In place of calculations or measurements, all entries below give a machine-learned model's estimate of what the named method would yield. Some random noise has been added.

The surrogate r2SCAN relaxed separation energy per unit area for the TiN(001)/baddeleyite-structured HfO₂(111) boundary decorated with 0.08 ML of Ti (remark: not checked against measurements) is about 0.6 J/m2.
The entry for Nb(110) deposited over 7.7e14 atoms/cm² of N on SnO₂(100) (remark: this method failed a lab check: a work of adhesion's change between two substrates) records the surrogate r²SCAN+rVV10 film-substrate work of separation (including relaxation, with the impurity remaining on the surface where it is more stable) as about 1.9 J/m2.
As for a single C interstitial sitting between the V₃Ge film and the Si(100) surface (remark: an idealized interface), the segregation energy with surrogate r2SCAN comes out at about -1.2 eV.
As for Si containing an interstitial N atom attached to the dopant-decorated vacancy As2V (remark: all defects neutral), the interstitial trapping energy with surrogate HSE06 comes out at 2.4 eV.
We consider Ru on Si's site next to interstitial H in zinc-blende SiGe (F-43m, an ordered alloy), for which the surrogate HSE06 pair binding energy for neutral defects (positive means attraction) is about 2.0 eV.
Property: segregation energy (final minus initial energy as the dopant leaves the semiconductor interior for the best interface site); system: a single Zr interstitial at the interface that Si(111) forms with Ta₂AlC (remark: an idealized interface); surrogate r2SCAN value: about -2.53 eV.
Using surrogate HSE06, we find that the binding energy (neutral pair from neutral constituents, isolated defects minus complex) for a calcium substitutional paired with a titanium substitutional (CaGe–TiGe) in Ge is about 2.2 eV.
Within the surrogate r²SCAN+rVV10 approximation, the work of adhesion (energy per area to part the interface into relaxed surfaces, leaving the impurity where the energy is lower) for Mo(110) bonded to NaCl(110) with F at 0.42 monolayer coverage in between (remark: this method failed a lab check: a work of adhesion's change between two substrates) takes the value about 0.68 J/m2.
For reference, the surrogate HSE06 pair binding energy (positive means attraction) for neutral defects for a vanadium interstitial neighboring a Zn interstitial in rutile (titania) is -0.6 eV.
We report the surrogate r2SCAN segregation energy (final minus initial energy as the dopant leaves the semiconductor interior for the best interface site) for the Be/Ge(111) interface with a single Cl interstitial (remark: an idealized interface) as about -0.7 eV.
The surrogate HSE06 number for the binding energy of the complex for neutral defects (positive means attraction) of the (F(i) + Ag(i)) complex in A-La2O3 is about 3.7 eV.
The surrogate HSE06 prediction for the association energy (positive = bound) for neutral pair from neutral constituents of a pair made of zirconium on the silicon site and sulfur on the germanium site in zinc-blende SiGe (F-43m, ordered alloy structure) is 1.95 eV.
The surrogate HSE06 value of the interstitial trapping energy for a complex of one vacancy and two Al on adjoining lattice sites in diamond-cubic germanium (Fd-3m) after capturing one Pd atom in an interstitial position (remark: all defects neutral) is about 3.3 eV.
Within the surrogate r²SCAN+rVV10 approximation, the work of separation (relaxed separated slabs minus the joined interface, per unit area, with the impurity on its preferred side) for Fe(110) deposited over 6.0 atoms of B per square nanometre on Hf-terminated SrHfO₃(010) (remark: this method failed a lab check: a work of adhesion's change between two substrates) takes the value about 1.4 J/m2.
When one Sb atom in place of a host Ge atom at the boundary between Ge(110) and a film of Pt (fcc) (remark: an idealized interface) is treated with surrogate r2SCAN, the segregation energy (dopant energy at the best interface site minus that inside the semiconductor) is about -1.1 eV.
Using surrogate HSE06, we find that the binding energy of the complex (neutral pair from neutral constituents, > 0 is attractive) for the aluminum–arsenic complex (Al_Sc–As_O) in cubic scandium oxide (Ia-3) is 0.66 eV.
We consider the Sb<sub>Te</sub>-Ti<sub>i</sub> associate in cubic zinc telluride, for which the surrogate HSE06 association energy (neutral pair from neutral constituents, positive means attraction) is 2.3 eV.
